Machine-learning estimates, not calculations

We ran ML-predicted r²SCAN+rVV10 on the RbHoO2 (10-14)/Cd2GeAs4 (001) interface and found that its work of separation is 0.62 J/m².
When the LaPb3 (100)/Nb3B4 (001) interface is calculated with ML-predicted r²SCAN+rVV10, the work of separation is 2.38 J/m².
When a Ga (010)/ZrSi2 (001) (C49 type) stack is calculated with ML-predicted r²SCAN+rVV10 (remark: this method has passed no lab check, and failed one on pairs that react), the work of separation is 1.97 J/m².
When the Nb2B3 (010)/WP2 (021) interface is calculated with ML-predicted r²SCAN+rVV10, the work of separation is 3.92 J/m².
We ran ML-predicted r²SCAN+rVV10 on the hexagonal BN (0001)/InAs (110) interface and found that its work of separation is 0.25 J/m².
When the Pd3B (001)/LaRhO3 (001) interface is calculated with ML-predicted r²SCAN+rVV10 (remark: this method failed a lab check: work of separation), the work of separation is 2.38 J/m².
When the InGaN2 (010) [wurtzite (10-10)]/MgNb2O6 (100) interface is calculated with ML-predicted r²SCAN+rVV10, the work of separation is 1.74 J/m².
When Au(001) on VC(110) (rock salt structure) is calculated with ML-predicted r²SCAN+rVV10 (remark: this method has passed no lab check, and failed one on pairs that react), the work of separation is 2.85 J/m².
We ran ML-predicted r²SCAN+rVV10 on the Ti (0001)/Sc2O2S (0001) interface (remark: this method failed a lab check: work of separation) and found that its work of separation is 2.3 J/m².
When P-4m2 AlGaAs2(112) [zincblende (110)] on I41/amd TiO2(112) is calculated with ML-predicted r²SCAN+rVV10, the work of separation is 0.61 J/m².
We ran ML-predicted r²SCAN+rVV10 on a Bi (0001)/B-terminated Mo2B (001) (CuAl2 type) stack (remark: this method has passed no lab check, and failed one on pairs that react) and found that its work of separation is 1.12 J/m².
We ran ML-predicted r²SCAN+rVV10 on Cmce Bi2TeO6(010) on I-4 Cu2ZnSnS4(001) and found that its work of separation is 1.08 J/m².
When the Ta2N (10-10)/NbGe2 (10-11) interface is calculated with ML-predicted r²SCAN+rVV10, the work of separation is 3.36 J/m².
When the NbSi2 (0001)/Ti3AlN (100) interface is calculated with ML-predicted r²SCAN+rVV10, the work of separation is 3.58 J/m².
We ran ML-predicted r²SCAN+rVV10 on P63/mmc Mo2GaC(10-10) on Fd-3m TiW(100) [bcc (100)] and found that its work of separation is 4.24 J/m².
When a La (111)/ZrSi2 (001) (C49 type) stack is calculated with ML-predicted r²SCAN+rVV10 (remark: this method has passed no lab check, and failed one on pairs that react), the work of separation is 2.5 J/m².
When the NiB (010)/RbSmSe2 (10-14) interface is calculated with ML-predicted r²SCAN+rVV10 (remark: this method failed a lab check: work of separation), the work of separation is 0.81 J/m².
We ran ML-predicted r²SCAN+rVV10 on Cmcm Pd3S(001) on F-43m GaSb(110) (remark: this method failed a lab check: work of separation) and found that its work of separation is 1.9 J/m².
We ran ML-predicted r²SCAN+rVV10 on the Tl (10-11)/V3B4 (001) interface and found that its work of separation is 2.24 J/m².
When Im-3m Mo(100) on P63/mmc Nd(0001) is calculated with ML-predicted r²SCAN+rVV10, the work of separation is 3.36 J/m².
When the RhTe (10-10)/Os (0001) interface is calculated with ML-predicted r²SCAN+rVV10, the work of separation is 2.74 J/m².
When the Sr (10-10)/YB4 (100) interface is calculated with ML-predicted r²SCAN+rVV10, the work of separation is 2.28 J/m².
When P63/mmc RhTe(10-10) on I4/mmm Pt2Si(100) is calculated with ML-predicted r²SCAN+rVV10, the work of separation is 1.8 J/m².
When Fm-3m Pd(111) on Pmmn CuTe(001) is calculated with ML-predicted r²SCAN+rVV10, the work of separation is 1.59 J/m².